{"formula": "GeSiAs2", "sg": "I-42d", "xc": "ML-HSEsol", "remark": "without LO-TO splitting", "top optical phonon [cm⁻¹]": 435}
{"formula": "K3VF8", "sg": "P63mc", "xc": "ML-r²SCAN+U", "remark": "without LO-TO splitting", "top optical phonon [cm⁻¹]": 658}
{"formula": "TlAcTe2", "sg": "Fm-3m", "xc": "ML-r²SCAN+rVV10", "remark": "without LO-TO splitting", "top optical phonon [cm⁻¹]": 108}
{"formula": "calcium orthostannate", "sg": "Pm-3m", "xc": "ML-r2SCAN meta-GGA", "remark": "without LO-TO splitting", "top optical phonon [cm⁻¹]": 666}
{"formula": "Ga7Au40S7", "sg": "P41", "xc": "ML-r2SCAN meta-GGA", "remark": "without LO-TO splitting", "top optical phonon [cm⁻¹]": 294}
{"formula": "lithium zirconium phosphate", "sg": "R-3c", "xc": "ML-r2SCAN meta-GGA", "remark": "without LO-TO splitting", "top optical phonon [cm⁻¹]": 1215}
{"formula": "CaGeN2", "sg": "Pna21", "xc": "ML-r2SCAN meta-GGA", "remark": "without LO-TO splitting", "top optical phonon [cm⁻¹]": 807}
{"formula": "MgGa2Te4", "sg": "I-4", "xc": "ML-r²SCAN+rVV10", "remark": "without LO-TO splitting", "top optical phonon [cm⁻¹]": 258}
{"formula": "Pd12Cu3Ag", "sg": "P4/mmm", "xc": "ML-r2SCAN meta-GGA", "remark": "without LO-TO splitting", "top optical phonon [cm⁻¹]": 235}
{"formula": "Cd2Hg6Te4SeS3", "sg": "Pnma", "xc": "ML-r²SCAN+rVV10", "remark": "without LO-TO splitting", "top optical phonon [cm⁻¹]": 280}
{"formula": "Zn2NiIrO6", "sg": "P21/c", "xc": "ML-r2SCAN meta-GGA", "remark": "without LO-TO splitting", "top optical phonon [cm⁻¹]": 715}
{"formula": "Sr2CuRh3O8", "sg": "Cm", "xc": "ML-r2SCAN meta-GGA", "remark": "without LO-TO splitting", "top optical phonon [cm⁻¹]": 616}
{"formula": "Lu2Sc4SnS11", "sg": "R-3m", "xc": "ML-r2SCAN meta-GGA", "remark": "without LO-TO splitting", "top optical phonon [cm⁻¹]": 353}
{"formula": "CsScSiS4", "sg": "P212121", "xc": "ML-r²SCAN+rVV10", "remark": "without LO-TO splitting", "top optical phonon [cm⁻¹]": 573}
{"formula": "Si3GeBi4O14", "sg": "P-1", "xc": "ML-HSE06 hybrid DFT", "remark": "without LO-TO splitting", "top optical phonon [cm⁻¹]": 1044}
{"formula": "BaSc2Ge3S10", "sg": "P21/m", "xc": "ML-r2SCAN meta-GGA", "remark": "without LO-TO splitting", "top optical phonon [cm⁻¹]": 457}
{"formula": "ZrRhHf", "sg": "F-43m", "xc": "ML-r2SCAN meta-GGA", "remark": "without LO-TO splitting", "top optical phonon [cm⁻¹]": 181}
{"formula": "TiGe2O6", "sg": "C2/c", "xc": "ML-r2SCAN meta-GGA", "remark": "without LO-TO splitting", "top optical phonon [cm⁻¹]": 950}
{"formula": "Li10H12Nd2O14", "sg": "P-1", "xc": "ML-r²SCAN+rVV10", "remark": "without LO-TO splitting", "top optical phonon [cm⁻¹]": 3733}
{"formula": "FeSc2SnO6", "sg": "P1", "xc": "ML-r²SCAN+U", "remark": "without LO-TO splitting", "top optical phonon [cm⁻¹]": 643}
{"formula": "CaMn3(P2O7)2", "sg": "P21/c", "xc": "ML-r²SCAN+U", "remark": "without LO-TO splitting", "top optical phonon [cm⁻¹]": 1210}
{"formula": "KLiThF6", "sg": "P-3", "xc": "ML-r2SCAN meta-GGA", "remark": "without LO-TO splitting", "top optical phonon [cm⁻¹]": 510}
{"formula": "Mn3Co2Ge5", "sg": "P3m1", "xc": "ML-r2SCAN meta-GGA", "remark": "without LO-TO splitting", "top optical phonon [cm⁻¹]": 306}
{"formula": "SrLuCuSe3", "sg": "Cmcm", "xc": "ML-r2SCAN meta-GGA", "remark": "without LO-TO splitting", "top optical phonon [cm⁻¹]": 195}
{"formula": "MnSnTeO6", "sg": "Pmmn", "xc": "ML-r²SCAN+U", "remark": "without LO-TO splitting", "top optical phonon [cm⁻¹]": 753}
{"formula": "Gd2Tl6V3NF21", "sg": "I4/mmm", "xc": "ML-r2SCAN meta-GGA", "remark": "without LO-TO splitting", "top optical phonon [cm⁻¹]": 768}
{"formula": "Ge3Sb2O9", "sg": "P63/m", "xc": "ML-r2SCAN meta-GGA", "remark": "without LO-TO splitting", "top optical phonon [cm⁻¹]": 926}
{"formula": "RbLiBrCl", "sg": "Cmcm", "xc": "ML-r²SCAN+rVV10", "remark": "without LO-TO splitting", "top optical phonon [cm⁻¹]": 413}
{"formula": "Al2CH2", "sg": "R-3m", "xc": "ML-r²SCAN+rVV10", "remark": "without LO-TO splitting", "top optical phonon [cm⁻¹]": 1683}
{"formula": "NiSiY", "sg": "Pca21", "xc": "ML-r2SCAN meta-GGA", "remark": "without LO-TO splitting", "top optical phonon [cm⁻¹]": 345}
{"formula": "Ag5VO4F2", "sg": "Amm2", "xc": "ML-r2SCAN meta-GGA", "remark": "without LO-TO splitting", "top optical phonon [cm⁻¹]": 797}
{"formula": "Cs2MgCl4", "sg": "Pnma", "xc": "ML-r²SCAN+rVV10", "remark": "without LO-TO splitting", "top optical phonon [cm⁻¹]": 408}